AlF3 in R-3c, F_i migration, ion charge: -1, path: the easiest / ML-r2SCAN on a learned potential's paths / barrier height for migration: 0.1 eV
Cr3C2 in P4/mbm, Cr migration by the vacancy mechanism, path: the easiest / ML-r2SCAN on a learned potential's paths / barrier height for migration: 2.4 eV